Rough figures, taken from calculations and perturbed at random

Formula & Case & Theory & Remark & Result \\
\hline
baddeleyite-type HfO2 & Hf-site Y paired with Hf-site Zr (Y_Hf–Zr_Hf) & approximate HSE06 & - & Eb (neutral pair from neutral constituents, positive = bound) 0.04 eV \\
cuprite Cu2O & O-site Cl paired with Cu-site Mg (Cl_O–Mg_Cu) & approximate HSE06 & Cl_O–Mg_Cu(0) can rearrange into a lower defect; Cl_O–Mg_Cu can rearrange into a lower defect; the host may rearrange around Cl_O(-1) & Eb (Cl_O (q = -1) + Mg_Cu (q = +1) ⇌ (Cl_O–Mg_Cu) (q = 0), positive = bound) 0.61 eV \\